Values estimated by a neural network for real and hypothetical materials (not simulated directly):

Within ML-r²SCAN, CaSbAsO6 (P312) is found to have a mean lattice thermal conductivity with one isotope of each element at 300 K by the Boltzmann equation in r2SCAN of 13 W/(m K). Within ML-r²SCAN, tetragonal Ba6Zn6HfS14 (I4/mcm, no. 140) (temperature: 300 K) is found to have an isotopically pure lattice thermal conductivity of 1.0 W/(m K). Within ML-r²SCAN, Be2NI (Pnma) is found to have a mean lattice thermal conductivity with one isotope of each element at 300 K by the Boltzmann equation in r2SCAN of 8 W/(m K). Within ML-r²SCAN, orthorhombic Ba3Al2P4 (Pnnm, no. 58) (temperature: 300 K) is found to have an isotopically pure lattice thermal conductivity of 2.3 W/(m K). NiZn4S5 (P3m1) (at 300 K) was studied in ML-r²SCAN, where its isotopically pure lattice thermal conductivity equals 17 W/(m K). Within ML-r2SCAN+U, rhombohedral FeAlF6 (R-3, no. 148) (temperature: 300 K) is found to have an isotopically pure lattice thermal conductivity of 10 W/(m K). Within ML-r2SCAN+rVV10, monoclinic K6Ga6Cu6Pt9S31 (Cc, no. 9) (temperature: 300 K) is found to have an isotopically pure lattice thermal conductivity of 0.9 W/(m K). Within ML-r²SCAN, Sm4Cd2PdPtO12 (P21/c) (temperature: 300) is found to have a mean lattice thermal conductivity with one isotope of each element at 300 K by the Boltzmann equation in r2SCAN of 3 W/(m K). monoclinic Zn2Hg2Te7 (P21, no. 4) (temperature: 300) was studied in ML-r²SCAN, where its mean lattice thermal conductivity with one isotope of each element at 300 K by the Boltzmann equation in r2SCAN equals 0.5 W/(m K). Within ML-r²SCAN, orthorhombic DyScS3 (Pnma, no. 62) is found to have a mean lattice thermal conductivity with one isotope of each element at 300 K by the Boltzmann equation in r2SCAN of 2.0 W/(m K). Within ML-r2SCAN+rVV10, BiSbSe3S (P-1) (at 300 K) is found to have an isotopically pure lattice thermal conductivity of 1.0 W/(m K). Within ML-r²SCAN, monoclinic Fe2Ta2O7 (C2/m, no. 12) (temperature: 300 K) is found to have an isotopically pure lattice thermal conductivity of 2.0 W/(m K). Within ML-r²SCAN, monoclinic Lu2Zr2Ti2VPO16 (C2, no. 5) (temperature: 300) is found to have a mean lattice thermal conductivity with one isotope of each element at 300 K by the Boltzmann equation in r2SCAN of 2.5 W/(m K). Within ML-r²SCAN, monoclinic Li4YbGa3Se4S4 (Cc, no. 9) (temperature: 300 K) is found to have an isotopically pure lattice thermal conductivity of 3.1 W/(m K). BaEu2NiO5 (P-4b2) (at 300 K) was studied in ML-r²SCAN, where its isotopically pure lattice thermal conductivity equals 2.4 W/(m K). Within ML-r²SCAN, monoclinic ordered HfZn1.5Cd0.5SnAs4 (P21, no. 4) (temperature: 300 K) is found to have an isotopically pure lattice thermal conductivity of 4 W/(m K).